Surrogate-model predictions

With ML-HSE06, we obtain for Ta on Zn's site next to Y on Zn's site in B4 ZnO a binding energy of the complex formed via Ta_Zn(+2) + Y_Zn(+1) → Ta_Zn–Y_Zn(+3) of -0.77 eV.

With estimated HSE06, we obtain for the P_Zr substitutional defect as a nearest neighbour of a single K atom replacing Si in zircon, ZrSiO4 a binding energy for K_Si(-3) + P_Zr(0) → K_Si–P_Zr(-3) of 1.42 eV.

With estimated HSE06, we obtain for the nearest-neighbour configuration of one Cu atom in place of a host Si atom and one Si atom in place of a host Hf atom in hafnon (HfSiO4) a binding energy (attraction positive) for Cu_Si(-3) + Si_Hf(-1) → Cu_Si–Si_Hf(-4) of -0.08 eV.

With ML-estimated HSE06, we obtain for a complex of Ca in place of one W atom and Re in place of one W atom in 2H-WS2 a binding energy of the -1 complex of 1.08 eV.

Calculations on a Cl_i interstitial paired with a Co_i interstitial in silicon with ML-predicted HSE06 yield a binding energy of the neutral pair of 0.93 eV.

Calculations on Co replacing a C atom next to a Li interstitial in 3C-SiC with ML-estimated HSE06 yield a binding energy (positive if they attract) (Co_C(-1) + Li_i(+1) → Co_C–Li_i(0)) of 1.19 eV.

With surrogate HSE06, we obtain for Al replacing a Zn atom next to a Mn interstitial in cubic ZnTe a neutral binding energy of 0.67 eV.

Calculations on copper in place of one silicon atom paired with scandium substituting for silicon in alpha-quartz SiO2 [P3221] with ML-estimated HSE06 yield a complex binding energy with E_F at mid-gap of -0.41 eV.

With surrogate HSE06, we obtain for one Ta atom in place of a host Zr atom and one Co atom in an interstitial position side by side in HfZrO4 [Pc] (an ordered alloy) a binding energy evaluated at mid-gap of 0 eV.

Calculations on the S-on-O substitution in the first coordination shell of S substituting for O in c-In2O3 with surrogate HSE06 yield a binding energy for E_F pinned at the host's own trapped hole's level of -4.68 eV.

With surrogate HSE06, we obtain for beryllium substituting for germanium paired with a vacant germanium site in rutile GeO2 [P42/mnm] a fixed-charge binding energy (q = 0) of 1.67 eV.

With ML-predicted HSE06, we obtain for La on Zn's site next to interstitial H in zinc-blende ZnSe a binding energy, neutral complex from neutral partners of 1.99 eV.

With ML-estimated HSE06, we obtain for the Ag_Hf-F_i complex in monoclinic HfO2 a binding energy of the pair in charge state -2 of 1.23 eV.

Calculations on a complex of Ba at a Zr site and Te replacing an O atom in monoclinic ZrO2 [P21/c] with surrogate HSE06 yield a binding energy (positive if they attract) (between neutral defects) of 2.67 eV.

Calculations on the nearest-neighbour pair of the Ga_Sb substitutional defect and the C_Ga substitutional defect in cubic GaSb with ML-HSE06 yield a binding energy when E_F lies at mid-gap of 1 eV.

Calculations on Cl on As's site next to a vacancy of As in zinc-blende GaAs [F-43m] with ML-estimated HSE06 yield a stabilization energy of the pair in Cl_As(+2) + v_As(+1) → Cl_As–v_As(+3) of -0.14 eV.